Estimates from a network trained on simulations (not first-principles results):

crystal; space group; case; functional; remark; result
tetragonal CCoSr; P4/nmm; -; ML-r2SCAN+rVV10; -; bulk modulus K 62 GPa
monoclinic AlO2Os34; Pm; -; ML-r2SCAN meta-GGA; -; estimated band-gap energy 0.00 eV
InAs/Al0.25Ga0.75P0.0625Sb0.9375 on InAs(001); -; -; ML-HSE06 + SOC; this method failed a lab check; electron barrier from InAs into Al0.25Ga0.75P0.0625Sb0.9375 1.07 eV
amorphous As13Si4Se83; -; -; ML-r2SCAN+D3; a learned potential made the glass; estimated bandgap energy with band tails omitted 1.66 eV
monoclinic Ag6Au3In2; C2/m; -; ML-r2SCAN meta-GGA; -; unscreened plasma frequency 6.93 eV
cubic InLiMgZr (100) surface; F-43m; -; ML-r2SCAN meta-GGA; -; surface energy 1.13 J/m²
orthorhombic PPbPd; Pmn21; -; ML-r2SCAN meta-GGA; -; bulk modulus K 90 GPa
a-Ge0.05Sb0.39Te0.56; -; -; ML-r2SCAN+rVV10; a learned potential made the glass; Young modulus 20.9 GPa
orthorhombic Ge3N14Si2Zr8 (001) surface; Pmmm; -; ML-r2SCAN meta-GGA; -; workfunction 4.64 eV
Cr3CoH4S8; R3; -; ML-r2SCAN+U, with HSE06's ε∞; -; ε(0) 9.5
triclinic K6Se10YZr4; P-1; -; ML-r2SCAN+rVV10; -; shear modulus 26.1 GPa
Y2FeRh3; P63/mmc; (10-10) surface; ML-RPBE; -; RPBE ΔE_ads(*O) -2.04 eV
monoclinic SbSn2Te8Y3; C2/m; -; ML-r2SCAN+rVV10; -; heat of formation -0.96 eV per atom
LaRe4Mo2N9; Amm2; -; ML-r2SCAN meta-GGA; -; bulk modulus K 227 GPa
rhombohedral BInPd2; R-3m; -; ML-r2SCAN meta-GGA; -; unscreened plasma frequency 5.24 eV
rhombohedral CrGe3O6; R-3; -; ML-r2SCAN+U and HSE06; -; high-frequency dielectric constant 4.26
rhombohedral NO3Sc3; R-3m; missing O atom; ML-DD-RSH-CAM; further charges may be stable; acceptor level (0/1-) above Ev 4.05 eV
monolayer MoTe2 on Ag(111); -; -; ML-r2SCAN+rVV10 with HSE06 band edges; this method failed a lab check; n-type Schottky barrier height 0.42 eV
monoclinic LaS6Sc3 (10-1) surface; P21/m; from the bulk band edges; ML-r2SCAN meta-GGA; -; valence band maximum below the vacuum level 5.84 eV
Ba3YAs8Pd16; P-3m1; -; ML-r2SCAN meta-GGA; -; estimated band-gap energy 0.00 eV
K2TbCl5; Pm; -; ML-r2SCAN meta-GGA; -; effective mass of electrons 2.8 m0
hexagonal Cd5Sn3; P63/mcm; -; ML-r2SCAN meta-GGA; -; αV/3 at 300 K 22.7 10⁻⁶/K
monoclinic Cr3Ir18Ni3Pb3Y5 (001) surface; P2/m; -; ML-r2SCAN meta-GGA; -; surface energy 0.63 J/m²
tetragonal Mg3Ni4Sn2Y; P4/mbm; -; ML-r2SCAN meta-GGA; -; unscreened plasma frequency 3.96 eV
monoclinic rubidium tungstate; C2/m; substitutional Ba on the Rb site, growth conditions giving the lowest defect formation energy; ML-r2SCAN with HSE06 band edges; further charges may be stable; formation energy with the Fermi level at midgap -0.91 eV
orthorhombic NiO8RuTi2; Cmmm; -; ML-r2SCAN+U; -; heat of formation -2.13 eV per atom
BaAgScO3; Cmcm; Ag migration by the vacancy mechanism, charge: 1, path: the easiest; ML-r2SCAN on a learned potential's paths; -; migration energy barrier 0.90 eV
amorphous Te57Bi43 oxide; -; -; ML-r2SCAN meta-GGA; a learned potential made the glass; ε(0) 25.4
tetragonal Ga2RhSr; P4/mmm; -; ML-r2SCAN meta-GGA; -; unscreened plasma frequency 4.56 eV
hexagonal WN (10-12)/tetragonal SrWO4 (001) stack; -; -; ML-r2SCAN+rVV10 with HSE06 band edges; this method failed a lab check; n-type Schottky barrier height 1.32 eV
In0.125Ga0.875As0.125Sb0.875/InAs0.4375P0.5625 heterojunction grown on InP(110); -; -; ML-HSE06 + SOC; this method failed a lab check; hole barrier from In0.125Ga0.875As0.125Sb0.875 into InAs0.4375P0.5625 0.97 eV
a-As0.41Sb0.13Te0.31Se0.15; -; -; ML-r2SCAN+rVV10; a learned potential made the glass; dens. 5.27 g/cm3